Please note that all values here are machine-learned estimates of the indicated method's results, not actual calculations or measurements. Some random noise has been added.

Based on ML-estimated HSE06, the pairwise binding energy for bulk 2H-WSe2 with a single Zn atom replacing W sitting right next to an interstitial Ru atom (remark: all defects neutral) is estimated at about 3.4 eV.
ML-estimated HSE06 | a single Hf interstitial directly beside H at a site normally held by O in θ-Al2O3 (remark: all defects neutral) | pairwise binding energy | 1.7 eV
Next is α-Al2O3 with Si occupying one O site sitting right next to an extra W atom between lattice sites, where ML-estimated HSE06 puts the neutral-pair binding energy at about 5.38 eV.
Result for the first-neighbour pair formed by one As atom in place of a host Al atom and Zn at a site normally held by Al in Al2O3 (C2/m) (remark: all defects neutral), ML-estimated HSE06 level, pairwise binding energy: 6.0 eV.
For a defect pair in GaP with the vanadium interstitial next to the W_Ga substitutional defect, the binding energy (energy released when two neutral defects form a neutral pair) expected from ML-estimated HSE06 is 1.7 eV.
The ML-estimated HSE06 value of the defect binding energy (pair and separate parts all uncharged, positive means bound) for a vacant O site as a nearest neighbour of Se on the O sublattice in wurtzite ZnO is about -0.2 eV.
The table lists the ML-estimated HSE06 binding energy (energy released when two neutral defects form a neutral pair) for the Mg monovacancy as a nearest neighbour of substitutional Zr on the Mg site in MgO (Fm-3m) as 6.1 eV.
The binding energy (energy released when two neutral defects form a neutral pair) obtained with ML-estimated HSE06 for Te at a site normally held by O in the first coordination shell of a vacancy left by a missing Be atom in wurtzite BeO is about 6.5 eV.
[ML-estimated HSE06] The defect-pair binding energy for Co on the Zn sublattice immediately neighbouring the Re-on-Zn substitution in ZnSe (remark: all defects neutral) is about 1.0 eV.
Note on an extra W atom between lattice sites directly beside Mg substituting for Zr in ZrO2 (P21/c): neutral-pair binding energy (positive when the pair is more stable than its separate neutral parts) with ML-estimated HSE06 is 6.2 eV.
At the ML-estimated HSE06 level, the pairing energy (isolated neutral defects minus neutral pair, positive if bound) for interstitial Cu paired with a single Co interstitial at nearest-neighbour distance in In0.5Ga0.5As, with In and Ga in alternate (001) planes (the real alloy is mostly random) is about 0.5 eV.
ML-estimated HSE06 pair dissociation energy (energy needed to split the neutral pair into isolated neutral defects) for the nearest-neighbour configuration of one Hf atom in place of a host Te atom and an adsorbed Nb atom in monolayer MoTe2: 1.0 eV.
